A fitted model's guesses for real and hypothetical materials (not simulated directly)

Calculations on hexagonal Zr(10-10) covered by hexagonal CuScO$_{2}$(11-22), fit 3 with ML-r2SCAN+rVV10 (remark: this method failed a lab check) yield a work of separation of 3.38 J/m². Calculations on cubic ScNiBi(110) covered by cubic CdTe(111)B, fit 2 with ML-r2SCAN+rVV10 (remark: this method failed a lab check) yield a work of separation of 1.31 J/m². Calculations on orthorhombic CaB$_{2}$O$_{4}$(001) covered by cubic Laves phase MgCu$_{2}$(110) with ML-r2SCAN+rVV10 (remark: this method failed a lab check) yield a work of separation of 0.69 J/m². Calculations on tetragonal CuGaS$_{2}$(101) covered by orthorhombic Sc$_{2}$S$_{3}$(001) with ML-r2SCAN+rVV10 (remark: this method failed a lab check) yield a work of separation of 0.74 J/m². With ML-r2SCAN+rVV10, we obtain for orthorhombic YBO$_{3}$(100) covered by orthorhombic perovskite KNbO$_{3}$(010) (remark: this method failed a lab check) a work of separation of 1.52 J/m². Calculations on orthorhombic ScGe(111) covered by D03 LaMg$_{3}$(111) with ML-r2SCAN+rVV10 (remark: this method failed a lab check) yield a work of separation of 1.81 J/m². With ML-r2SCAN+rVV10, we obtain for Pnnm CrB4(100) on P42/mnm CoF2(101) (remark: this method failed a lab check) a work of separation of 2.28 J/m². With ML-r2SCAN+rVV10, we obtain for Pm-3m NiAl(110) on Pmc21 AlInN2(010) [wurtzite (10-10)], fit 2 (remark: this method failed a lab check) a work of separation of 2.29 J/m².